Properties predicted by machine learning for materials that may not exist (not simulated directly).

Formula	Space group	Case	Method	Remark	Result
(110) Ge5Ni6Ta8Y2 surface	I4mm, #107	-	ML-r²SCAN	-	work function 3.99 eV
Au2Cr3S6Te	Pm, #6	paired Au-on-Te and Te-on-Au antisites, charge: 0	ML-r²SCAN	-	energy to exchange two nearby atoms 0.95 eV
melt-quenched amorphous Te-As-Ge-Si (31 at.% As, 23 at.% Ge and 8 at.% Si, balance Te)	-	-	ML-r²SCAN+rVV10	a learned potential made the glass	formation energy 0.07 eV/atom
HfSi contact on AlAs (110)	-	-	ML-r²SCAN	-	interface energy 1.16 J/m²
AlAsHfO5	C2/c, #15	-	ML-r²SCAN	-	formation energy -2.75 eV per atom
ordered W0.5Mo0.5S2	P-3m1, #164	Nb_W, under the most favorable growth conditions for the defect	ML-r²SCAN+rVV10 with HSE06 band edges	further charges may be stable	formation energy with Fermi level in mid gap -0.42 eV
melt-quenched amorphous silicon indium titanium boron oxide (In/(Si+In+Ti+B) = 0.17, Ti/(Si+In+Ti+B) = 0.16, B/(Si+In+Ti+B) = 0.1)	-	-	ML-r²SCAN	a learned potential made the glass	static dielectric constant 6.69
GexZr1−xO2 (x = 0.9) gate dielectric on 4H-SiC	-	-	ML-r²SCAN with hybrid band edges	a learned potential made the glass; this method failed a lab check	electron barrier 0.19 eV
InAs1−xPx (x = 0.8125)/In0.0625Ga0.9375As0.875P0.125 heterojunction, coherently strained to (001)-oriented InAs0.25P0.75	-	-	ML-HSE06 + SOC	this method failed a lab check	hole barrier from the first layer into the second -0.49 eV
La2O4Si	R-3m, #166	-	ML-r²SCANh	-	electronic permittivity 5.08
CsO8P3	C2/c, #15	-	ML-HSE	-	estimated band gap 7.18 eV
Mo (110)/rock salt-type LiF (001) stack	-	-	ML-r²SCAN+rVV10 with HSE06 band edges	-	electron barrier 5.89 eV
GeHf7Se14Te2	P-42m, #111	-	ML-r²SCAN	-	formation energy -1.29 eV per atom
Mo	Im-3m	dilute Ir solute	ML-r²SCAN	-	heat of solution from its element 0.34 eV
BeNiO7P2	P-1, #2	-	ML-HSE	-	estimated band gap 5.52 eV
CaSn2Se3	Immm	at 300 K	ML-r²SCAN+rVV10	-	isotopically pure lattice thermal conductivity 1.75 W/(m K)
Sr2Pd6Bi	C2/m	-	ML-r²SCAN+rVV10	-	estimated band gap 0.00 eV
ordered Ti0.5Zr0.5	Pm-3m, #221	-	ML-r²SCAN	-	bulk modulus 95 GPa
(0001) AuBa6Rh surface	P-31c, #163	-	ML-r²SCAN	-	work function 2.43 eV
LaO9Sb3	Cmcm, #63	Mg_La	ML-r²SCAN with HSE06 band edges	further charges may be stable	transition level above valence band (0/-1) 1.10 eV
Al5Au7BaCu17Si2	Cm, #8	-	ML-r²SCAN	-	plasma frequency 4.41 eV
Si0.25Ge0.75/Si0.6875Ge0.3125 on Si0.5Ge0.5(001)	-	-	ML-HSE06 + SOC	this method failed a lab check	electron barrier from the first layer into the second -0.33 eV
BaSrCu2S3	C2/c	-	ML-HSE	-	estimated band gap 2.22 eV
SrO2 (001)/Cu2CdGeTe4 (001) stack	-	-	ML-r²SCAN+rVV10	this method failed a lab check	work of separation 0.39 J/m²
C14NiPt	R-3c	-	ML-r²SCAN	-	plasma frequency 3.04 eV
CdMn3Se4	P-43m, #215	Se_i, under the most favorable growth conditions for the defect	ML-r²SCAN with HSE06 band edges	further charges may be stable	formation energy with Fermi level in mid gap 1.49 eV
AgLaSSe	R-3m, #166	-	ML-r²SCAN+rVV10	-	mean electron effective mass 0.49 electron masses
(331) Cu4Ir7Mg3Tc14Ti7 surface	Fm-3m, #225	-	ML-r²SCAN	-	surface energy 2.56 J/m²
(10-17) ordered NaBr0.5Cl0.5 surface	R-3m, #166	-	ML-r²SCAN	-	ionization potential 6.61 eV
Cd (0001)/lithium niobate-type LiNbO3 (11−20) stack	-	-	ML-r²SCAN+rVV10	this method failed a lab check	work of separation 0.43 J/m²
RbAg3Se2	C2/m	(20-1) surface	ML-r²SCAN+rVV10	-	surface energy 0.46 J/m²
SnSe (100) (Pnma)/MgTa2O6 (101) stack	-	-	ML-r²SCAN+rVV10 with HSE06 band edges	-	valence offset (film less substrate) 3.34 eV